# Surrogate-model predictions (not calculations)

Compound  Space group  Case  Method  Result
Ca5 Mo2 O32 Re6  P-1  -  ML-B3LYP  estimated band gap 5.07 eV
La17 S24  I-4  (101) surface plane  an ML model of the study of adsorption in HSE06 (starting from r2SCAN+rVV10's structures)  HSE06 adsorption energy of CO -1.45 eV